F4 O2 Pu1 Rb2 [#12] by ML-r²SCAN+U -> bulk modulus 28.6 GPa
amorphous Fe73Ni11B16 by ML-DFT (r2SCAN) (remark: a learned potential made the glass; the modulus is about 15% above a fully relaxed glass's) -> Young's modulus E 161 GPa